Predictions of a model fitted to DFT for real and hypothetical materials.

At the ML-r²SCAN, from the Fermi surface level, CdAl6B10 (cadmium aluminum boride) (Pmma) shows an average plasma frequency ωp of 5.1 eV.
According to ML-r²SCAN+rVV10, NaGeTe2 (P2/m) has a K0 of 21 GPa.